formula; space group; theory; interband ε2 at 1.5 eV
BaMg4Ag; Pmma; ML-r²SCAN; 23.2
AuB6N4; P-62m; ML-r²SCAN; 1.87
Ca3Pd4Sb2; C2/m; ML-r²SCAN; 18.1
Ca2ScAs; P21/m; ML-r²SCAN; 10.4
RhPtNi2; C2/m; ML-r²SCAN; 36.9
Ag4SiF3; I4/mmm; ML-r²SCAN; 4.88
Y6Fe5Co6; P3; ML-r²SCAN; 27.9
BaIrNi5; P4/mmm; ML-r²SCAN; 28.7
Y8As3Te4Se; R-3m; ML-r2SCAN+rVV10; 5.27
Cr2AgC; R-3m; ML-r²SCAN; 27.0
Ag8Au2Al; C2/m; ML-r²SCAN; 5.45
La3ScRe2; Immm; ML-r²SCAN; 29.6
Ti3Rh12Sn; P4/mmm; ML-r²SCAN; 48.0
SrCaZn2Ge2; P-3m1; ML-r²SCAN; 16.2
TaHfGaB; P-3m1; ML-r²SCAN; 21.2
CaIr6Bi2; P-3m1; ML-r²SCAN; 31.3